Surrogate-model predictions for known or invented materials (not first-principles results):

According to an ML model of a dielectric-dependent hybrid + SOC, the Ba<sub>0.5</sub>Sr<sub>0.5</sub>Zr<sub>0.5</sub>Ti<sub>0.5</sub>O<sub>3</sub>/NaSb<sub>0.25</sub>Nb<sub>0.75</sub>O<sub>3</sub> heterojunction, coherently strained to (001)-oriented K<sub>0.5</sub>Na<sub>0.5</sub>Ta<sub>0.25</sub>Nb<sub>0.75</sub>O<sub>3</sub> (remark: this method failed a lab check) has an E<sub>v</sub>(Ba<sub>0.5</sub>Sr<sub>0.5</sub>Zr<sub>0.5</sub>Ti<sub>0.5</sub>O<sub>3</sub>) - E<sub>v</sub>(NaNb<sub>0.75</sub>Sb<sub>0.25</sub>O<sub>3</sub>) of 0.07 eV.

At the ML-DFT (r2SCAN) level, AgCa<sub>4</sub>Sr [No. 11] shows a bulk modulus K of 18.2 GPa.

At the ML-DFT (r2SCAN) level, the (301) surface of Ba2MgAl2 [P4/mbm] shows a work function Φ of 2.59 eV.

According to an ML model of a learned potential, non-crystalline Se-S-Te-Sb (20 at.% S, 19 at.% Te and 13 at.% Sb, balance Se) has a volumetric mass density of 4.53 g/cm^3.

According to ML-r²SCAN+rVV10, Na2MgHf2S6 [C2/m] has a m<sub>e</sub>* of 0.71 m0.

At the ML-DFT (r2SCAN) level, a dilute Se dopant in Pd (palladium) [No. 194] shows a solution enthalpy referenced to the pure solute element of -0.15 eV.

At the ML-r²SCAN+rVV10 level, a Fe(110)/ZrSi(210) stack (remark: this method failed a lab check) shows an ideal work of separation of 3.61 J m⁻².

At the ML-r²SCAN+rVV10 with HSE06 band edges level, P-6m2 MoP(10-11) on P-3m1 MgAl2C2(0001) (remark: this method failed a lab check) shows an n-type Schottky barrier height of 1.56 eV.